We used a machine-learned model to estimate what the named method would give for every value below; these are not calculations or measurements. Some random noise has been added.

In the case of boron occupying one Si site at an interface site in the a-Al<sub>2</sub>Hf<sub>2</sub>O<sub>7</sub>/Si(001) stack (remark: an idealized interface; a learned potential made the glass), the interface segregation energy from ML-estimated r2SCAN meta-GGA is about -0.7 eV.
The interfacial segregation energy that ML-estimated r2SCAN meta-GGA assigns to chromium at an interstitial site at an interface site in the Pd/Ge(001) stack (remark: an idealized interface) is -2.4 eV.
Note on boron substituting for Si where Mo<sub>8</sub>P<sub>5</sub> (relaxed from COD 1527600) meets Si(111) (remark: an idealized interface): bulk-to-interface segregation energy with ML-estimated r2SCAN meta-GGA is -0.42 eV.
Result for an interstitial nitrogen atom located at the Ge(111)/Nb<sub>3</sub>Ge boundary (remark: an idealized interface), ML-estimated r2SCAN meta-GGA level, dopant segregation energy (best interface site relative to the semiconductor interior, negative if the interface is preferred): -3.28 eV.
As for gold at an interstitial site at the buried interface of W<sub>2</sub>B-covered Ge(110) (remark: an idealized interface), the interfacial dopant segregation energy with ML-estimated r2SCAN meta-GGA comes out at -2.8 eV.
Property: dopant segregation energy; system: lithium at an interstitial site at the plane of contact between Zr (hcp) and Si(111) (remark: an idealized interface); ML-estimated r2SCAN meta-GGA value: -0.6 eV.
Method: ML-estimated r2SCAN meta-GGA; property: interfacial segregation energy (energy at the preferred interface site, taking the semiconductor interior as zero); structure: selenium occupying one Ge site at the LaGe (relaxed from COD 7222537)/Ge(110) interface (remark: an idealized interface); value: -3.66 eV.
Entry for interstitial zinc in the interfacial region of a-In<sub>0.9</sub>P<sub>0.1</sub>O<sub>1.6</sub>/Si(001) (remark: an idealized interface; a learned potential made the glass): ML-estimated r2SCAN meta-GGA interface segregation energy = -1.7 eV.
